## MoAu2Ni6 (C2/m)
ML-r2SCAN meta-GGA results
formation energy: 0.07 eV/atom

## Pu3NpRb3S8 (R-3m)
ML-r2SCAN+rVV10 results
estimated band gap: 0.30 eV

## Ca3MnMo2O9 (C2)
ML-r2SCAN+U results
bulk modulus: 148 GPa

## Cu3La4Sb8(102) (I-42m)
ML-r2SCAN+rVV10 results
work function: 4.05 eV

## MgFe4Al2Si (P4/mmm)
ML-r2SCAN meta-GGA results
formation energy: -0.06 eV/atom

## P-6m2 WC(11-20) on Fm-3m SrTe(100), fit 2
ML-r2SCAN+rVV10 with HSE06 band edges results
remark: this method failed a lab check
electron barrier: 0.73 eV

## MgLi2SiSe3S (Cm), for T = 300 K
ML-r2SCAN meta-GGA results
isotopically pure lattice thermal conductivity: 6.8 W/(m K)

## ZnHf2Ge (P2_1/m)
ML-r2SCAN meta-GGA results
formation energy: -0.54 eV/atom